| compound | space group | system | functional | remark | result |
|---|---|---|---|---|---|
| bismuth-II | - | isolated Ga solute atom | ML-r²SCAN+rVV10 | - | solution energy relative to the elemental solute 0.42 eV |
| S0.55Ge0.31Te0.14 glass | - | - | ML-HSE06 | a learned potential made the glass | predicted band gap excluding tail states 2.32 eV |
| Y3Ge | I4/mmm, #139 | - | ML-r2SCAN | - | predicted band gap 0.00 eV |
| Li4TeInO6 | P2/c, #13 | - | an ML model of an optimally tuned hybrid with spin-orbit coupling | - | predicted band gap 2.51 eV |